Machine-learning estimates, not calculations

{"formula": "δ-Ni₂Si(101) on top of anti-PbCl2-type Cs₂S(001)", "xc": "ML-estimated r2SCAN+rVV10", "remark": "this method failed a lab check: work of separation", "W_sep [J/m^2]": 0.93}
{"formula": "L12 NbIr₃(110) on top of perovskite YScO₃(110)", "xc": "ML-estimated r2SCAN+rVV10", "remark": "this method failed a lab check: work of separation", "W_sep [J/m^2]": 1.92}
{"formula": "cubic NiMnSb(111) on top of β-TeO₃(011̄2)", "xc": "ML-estimated r2SCAN+rVV10", "remark": "this method failed a lab check: work of separation", "W_sep [J/m^2]": 5.36}
{"formula": "tetragonal CoPt(100) on top of C15 YPt₂(100)", "xc": "ML-estimated r2SCAN+rVV10", "W_sep [J/m^2]": 3.79}
{"formula": "hexagonal LaGa₂(101̄1) on top of c-BN(110)", "xc": "ML-estimated r2SCAN+rVV10", "remark": "this method failed a lab check: work of separation", "W_sep [J/m^2]": 1.04}
{"formula": "orthorhombic Cu₃Sn(100) on top of CsCl-type ThTe(110)", "xc": "ML-estimated r2SCAN+rVV10", "W_sep [J/m^2]": 1.69}
{"formula": "P63/mmc Cd(10-11) on C2/m TaSb2(001)", "xc": "ML-estimated r2SCAN+rVV10", "W_sep [J/m^2]": 1.93}
{"formula": "trigonal SrMg₂Bi₂(0001) on top of cubic Rb₂Se(111)", "xc": "ML-estimated r2SCAN+rVV10", "W_sep [J/m^2]": 0.49}